- amorphous Al88Mg12 oxide: ML-DFT-r2SCAN (remark: a learned potential made the glass) predicted energy gap including band tails 3.98 eV
- CsAuNpS3 (Cmcm), neutral S monovacancy, S-rich: ML-r2SCAN+rVV10 ΔEf 2.60 eV